At the ML-r2SCAN level, La2In5Ge2Au2 (P3m1, No. 156) shows a permittivity at 633 nm (ε1) of -1.8.